Surrogate-model predictions

monoclinic HfO2 (P21/c), In_Hf-Se_O complex by estimated HSE06 -> pair binding energy at total charge +3 1.68 eV
4H-SiC, titanium atom occupying a silicon site paired with interstitial nickel by surrogate HSE06 -> binding energy at E_F = the conduction band's bottom 0.67 eV
beta-Ga2O3 (C2/m), Cl on O's site next to interstitial Na by surrogate HSE06 -> equilibrium binding energy at the host's own trapped hole's level -0.34 eV